- Rb2CdPu3O12 [P1], Rb on Pu's site, in the growth that favours it most: ML-r2SCAN with HSE06 band edges (remark: further charges may be stable) energy of defect formation with the Fermi level at the gap centre 4.78 eV
- Mg2SiO4 [Pnma, orthorhombic], point defect Vac(O), in the growth environment that most promotes this defect: ML-r2SCAN with HSE06 band edges (remark: further charges may be stable) energy of defect formation with the Fermi level at the gap centre 1.71 eV